Compound	Method	Remark	Electron barrier [eV]
a-Ga0.7Ba0.3O1.16N0.13/gallium nitride heterojunction	ML-r2SCAN with hybrid band edges	a learned potential made the glass; this method failed a lab check	0.85
a-Ba0.6Zr0.4O1.02P0.25/gallium nitride heterojunction	ML-r2SCAN with hybrid band edges	a learned potential made the glass; this method failed a lab check	1.22